These calculated values have been blurred a little, so none is exact

formula; space group; case; theory; binding energy of the pair in charge state +2 [eV]
HfO2; Pca21; Ti replacing a Hf atom paired with a H atom at an interstitial site; approximate HSE06; 0.43